Be5HgI12 in I222, No. 23 by ML-r2SCAN shifted to the HSE06 gap → maximum theoretical PV efficiency for a 0.5-micrometer-thick absorber (direct absorption only) 1.1 %
Ba2CuUO6 in C2/m by ML-r2SCAN+U shifted to the HSE06 gap → maximum theoretical PV efficiency for a 0.5-micrometer-thick absorber (direct absorption only) 0.9 %